ML estimates for materials that may not exist (not simulated directly):

With ML-r2SCAN+rVV10, we obtain for the Fr₂Ru (011̄2) surface [P3̄m1, #164] an E_vac − EF of 1.9 eV.

With ML-r2SCAN+rVV10, we obtain for GaBO₃ (gallium orthoborate) [Cmc2₁, #36] (at 300 K) an isotopically pure κph of 16 W/mK.

With ML-r2SCAN+rVV10, we obtain for FrRbTe [Pnma] an E_f of -1.2 eV/atom.

With ML-r2SCAN meta-GGA, we obtain for MgHfNi₂ [Fm3̄m, #225] a bulk modulus B0 of 134 GPa.

Calculations on La₃VO₆ [Cmc2₁, #36] with ML-r2SCAN meta-GGA (remark: without LO-TO splitting) yield a highest Γ-point phonon frequency of 619 cm^-1.

Calculations on Cs5KH6 [C2/m] with ML-r2SCAN+rVV10 yield a hole mass of 0.9 m_0.

Calculations on Y₂MnInC [P4/mmm, #123] with ML-r2SCAN meta-GGA yield an intrinsic resistivity at 300 K of 40 micro-ohm cm.

With ML-HSE06 with spin–orbit coupling, we obtain for the junction between ZnS₀.₁₈₇₅Se₀.₃₁₂₅Te₀.₅ and HgₓCd₁₋ₓSe (x = 0.375), pseudomorphic on InAs₀.₃₁₂₅P₀.₆₈₇₅(110) (remark: this method failed a lab check) a valence band offset Ev(ZnS₀.₁₈₇₅Se₀.₃₁₂₅Te₀.₅) − Ev(Hg₀.₃₇₅Cd₀.₆₂₅Se) of 0.1 eV.

Calculations on ScHo₃Te₆ [P2₁/m, #11] with ML-r2SCAN meta-GGA yield a static dielectric constant κ of 19.

Calculations on amorphous La73Ti22P5 oxide with ML-r2SCAN+rVV10 (remark: a learned potential made the glass) yield a formation energy per atom (E_form) of -3.6 eV/atom.

With ML-HSE06 hybrid DFT, we obtain for the NbMoO₄ (111) surface [Pbcn, #60] (from the bulk band edges) an ionisation energy of 5.5 eV.

With ML-r2SCAN+rVV10 with HSE06 band edges, we obtain for P3121 Te(10-10) on Cmcm BaZnOS(010) a valence band offset Ev(Te) − Ev(BaZnOS) of 1.6 eV.

Calculations on the MnNi₂O₄ (101) surface [Imma, #74] with ML-r2SCAN meta-GGA yield a surface formation energy of 1.6 J/m².

With ML-r2SCAN meta-GGA, we obtain for Ba2CrNbO6 [R-3m] (at 300 K) an isotopically pure κph of 4 W/mK.

Calculations on Ba₄CrSn₃O₁₂ [Im3̄m, #229] with ML-r2SCAN+U yield a shear modulus of 100 GPa.

With ML-r2SCAN+rVV10 with HSE06 band edges, we obtain for the HoN(100) (Fm3̄m)/Sb₂Te₃(0001) (R3̄m) interface (remark: 4f levels left out) a valence band offset Ev(HoN) − Ev(Sb₂Te₃) of 0.2 eV.

With ML-r2SCAN+rVV10 with HSE06 band edges, we obtain for Al(111) (Fm3̄m) on a SrSe(100) (Fm3̄m) substrate (remark: this method failed a lab check) a ΦBn of 1.0 eV.

Calculations on Sc5MoW6N19 [Pmma] with ML-r2SCAN meta-GGA yield a clamped-ion permittivity ε∞ computed with the r2SCAN functional of 9.

With ML-BEEF-vdW, on RPBE's structures, we obtain for the Mg₅Ir₃ (001) surface [Cmmm, #65] a CH₃ adsorption energy (BEEF-vdW) of 0.5 eV.

Calculations on the Ca₂₄Zn₇In₁₆Ga (010) surface [F222, #22] with ML-r2SCAN meta-GGA yield a surface formation energy of 0.7 J/m².

With ML-DFT-LDA, we obtain for the Re₃CoIr (010) surface [Cmcm, #63] a surface formation energy of 3.2 J/m².

Calculations on CdMnInCl5 [C2/c] with ML-r2SCAN+U+rVV10 yield an E_f of -1.3 eV/atom.

Calculations on Ca4Mg4Sc7PbC4 [P-62m] with ML-r2SCAN meta-GGA yield an intraband plasma frequency of 2.3 eV.

With ML-r2SCAN meta-GGA, we obtain for Al₂Ge [Immm, #71] a shear modulus of 21 GPa.

With ML-HSE06 with spin-orbit coupling where it matters, over all directions, we obtain for K2ThO3 [P1] an electron effective mass of 0.6 m_0.

Calculations on amorphous Co80B15W5 with ML-r2SCAN meta-GGA (remark: a learned potential made the glass) yield a gravimetric density of 9.4 g/cm³.

Calculations on the As₂Te₃(001) (C2/m)/AlO₂H(100) (Pnma) interface with ML-r2SCAN+rVV10 with HSE06 band edges yield a valence band offset Ev(As₂Te₃) − Ev(AlO₂H) of 3.1 eV.

With ML-r2SCAN+rVV10, we obtain for P17H18N2O [P21] a hole mass of 7 m_0.

Calculations on the Zr(0001) (P6₃/mmc)/GdVO₄(110) (I4₁/amd) interface with ML-r2SCAN+rVV10 (remark: this method failed a lab check) yield a work of interfacial separation of 2.6 J/m².

With ML-r2SCAN meta-GGA, we obtain for BaMg₈ZnCu₆O₁₃ [Pnma, #62] an E_f of -2.1 eV/atom.

Calculations on the CdCN₂(011̄2) (R3̄m)/CuGaSe₂(110) (I4̄2d) interface with ML-r2SCAN+rVV10 (remark: this method failed a lab check) yield a work of interfacial separation of 0.6 J/m².

Calculations on Ca₂HfZrO₆ [P2₁/c, #14] with ML-r2SCAN meta-GGA yield a predicted energy gap of 4.8 eV.